Estimates, from a fitted model

For each compound: ML-estimated formation energy [eV/atom]; ML-estimated Debye temperature θ_D [kelvin]; ML-estimated highest zone-center phonon frequency [wavenumbers]; ML-estimated bulk modulus K [GPa]; ML-estimated volume per atom [Å^3]
Sr2PdSi2Se8 is -1.1 207 500 35.3 27
LiLaO2 is -3.1 406 564 101 13.4
Ag2RuO3 (P21/c) is -0.65 244 630 116 12.9
Mg3Ni1.7TiAu0.3 is -0.24 377 368 85 16.8
NaCdCl3 is -1.6 204 256 24.0 24
Zr2As2S9 is -0.9 233 459 22.3 24
MgSb is -0.37 248 243 42.1 27
Ba2Ce2Sm2O9 is -3.6 360 613 105 16.6
LiCd is -0.28 226 290 36.6 18.3
BaTaO2 (R-3m) is -2.3 324 462 142 14.8
ZnB2H8 is -0.03 295 2596 12.9 10.4
Sc2N is -1.5 557 487 123 15.7
PdTe0.276Zr0.644 is -0.80 205 223 135 18.1
Na3GdO3 (#12) is -2.4 412 521 69 14.8
VCl5 (C2/m) is -1.1 170 519 9.8 26
LiH2NSe3 is -0.30 181 2046 13.2 18.2